Approximate values from a learned model for known or invented materials

Sr3Rh4Zn2 in C2/m, #12 / ML-r2SCAN / formation enthalpy -0.4 eV per atom
ZnSiAs2 in Pna2_1, #33, at 300 K / ML-r2SCAN+rVV10 / lattice thermal conductivity κ_pure of isotopically pure material 22 W/(m K)
CuCdGaS3 in Cm, #8, sulfur vacancy, in the growth that favours it most / ML-r2SCAN+rVV10 with HSE06 band edges (remark: further charges may be stable) / defect formation energy at mid-gap 1.4 eV
HfPd3/InGaP2(001) interface / ML-r2SCAN with HSE06 band edges (remark: this method failed a lab check) / Ec − EF at the interface 0.8 eV
fcc Cu(111)/trigonal Ag2BaS2(0001) / ML-r2SCAN+rVV10 with HSE06 band edges (remark: this method failed a lab check) / Ec − EF at the interface 0.5 eV
Cu2Sn7Ge2PbS16 in R3m, #160 / ML-HSE06 / optical permittivity ε_opt 8
(001) Pa2MgO6 surface in P-1, #2 / ML-r2SCAN+rVV10 / VBM depth below vacuum 6.8 eV
cubic YN(100)/cubic GaN(100) / ML-r2SCAN+rVV10 (remark: this method failed a lab check) / separation work 2.5 J/m^2
Y6Cr2Ag7O19 in P2/m, #10 / ML-r2SCAN+U / formation enthalpy -2.2 eV per atom
NbIrGe in Pnma, #62, neutral niobium vacancy, Nb-rich / ML-r2SCAN / formation energy E_f 2.4 eV
a-Mg36.6Al14.9O27.7N20.9 / ML-r2SCAN (remark: a learned potential made the glass) / low-frequency dielectric constant 11
(203) CuAsSe surface in Pnma, #62 / ML-r2SCAN+rVV10 / surface energy σ 0.6 J/m^2
CaY2Te2O2 in P2/m, (10-1) surface, from the bulk band edges / ML-HSE06 / VBM depth below vacuum 4.9 eV
Co4Sn5 in Fmmm, #69 / ML-r2SCAN / formation enthalpy 0.1 eV per atom
Y2RuPt in P4/mmm, #123 / ML-r2SCAN / formation enthalpy -0.8 eV per atom
amorphous barium-arsenic-tellurium-selenium (16 at.% Ba, 26 at.% As, 20 at.% Te and 38 at.% Se) / ML-r2SCAN with HSE06's shift (remark: a learned potential made the glass; this method failed a lab check) / predicted band gap energy by the Tauc method 1.4 eV
In0.5Al0.125Ga0.375As/CdMgS (Cd content 50%) heterojunction grown on GaAs(110) / ML-HSE06 + spin-orbit coupling (remark: this method failed a lab check) / ΔEv (In0.5Al0.125Ga0.375As relative to Cd0.5Mg0.5S) 2.0 eV
Tl2PbCaSe4 in I-4, #82 / ML-HSEsol / predicted band gap Eg 1.1 eV
(2-10) Ru2ScU surface in P1, #1 / ML-r2SCAN / electron work function 3.5 eV
amorphous As48Ga13Hg11Se28 / ML-r2SCAN+D3 (remark: a learned potential made the glass) / formation energy -0.2 eV per atom
La3Au4Sn2 in C2/m, (20-1) surface / ML-r2SCAN / electron work function 3.2 eV
Rb3V3O8 in P-3m1, #164 / ML-r2SCAN, with HSE06's ε∞ / εs 9
amorphous La42Al36Ga22 oxide / ML-r2SCAN+rVV10 (remark: a learned potential made the glass) / density ρ 5.0 g/cm^3
CsLi2AlTe3 in C2/m, #12 / ML-r2SCAN+rVV10 / hole effective mass mh* 1.1 mₑ